Crystal  Space group  Case  Functional  Specific surface energy [J m⁻²]
Al3RuO6  I41/a  (101) surface  ML-DFT-r2SCAN  1.81
hexagonal Pt3Co3Ga2Zn2  P63/mcm, #193  (10-10) face  ML-DFT-PBEsol  1.61
tetragonal MgNa2SiTe4  I-42m, #121  (100) face  ML-r²SCAN+rVV10  0.31
monoclinic Na3BV2O8  C2/c, #15  (001) face  ML-DFT-r2SCAN  0.47
monoclinic beryllium fluoride  P2/c, #13  (011) face  ML-r²SCAN+rVV10  0.58
cubic V4W  Im-3m, #229  (100) face  ML-DFT-r2SCAN  2.83
orthorhombic Th2Se  Cmcm, #63  (130) face  ML-r²SCAN+rVV10  1.12
Ru5Ag3Sn4  Pmm2  (001) surface  ML-DFT-r2SCAN  0.76
Sr3Cr2Cu2Ge3B8  P3m1  (11-20) surface  ML-DFT-r2SCAN  1.44
triclinic Nb3CrSe6  P1, #1  (100) face  ML-DFT-r2SCAN  0.53
tetragonal Ni8CoLi2  P4/mmm, #123  (101) face  ML-DFT-r2SCAN  1.87
Ta3N4  P4/mmm  (201) surface  ML-DFT-r2SCAN  1.70
monoclinic Ta20Si13  C2/c, #15  (110) face  ML-DFT-r2SCAN  2.39
CdSnSb2  I-42d  (110) surface  ML-DFT-r2SCAN  0.44
Ba3Rh2Bi4  C2/m  (201) surface  ML-r²SCAN+rVV10  0.62
tetragonal O8Ag  I4/mmm, #139  (116) face  ML-DFT-r2SCAN  0.17